Rough figures, taken from calculations and perturbed at random

## HfZrO4 (Pc), C on O's site next to La on Zr's site, an ordered alloy
approximate DFT-HSE06 results
(+1/0) charge transition level above the VBM: 2.85 eV

## alpha-alumina, defect pair of a Cu interstitial and substitutional C on the O site
approximate DFT-HSE06 results
remark: a level of C_O–Cu_i may be missing
(+1/0) charge transition level above the VBM: 3.61 eV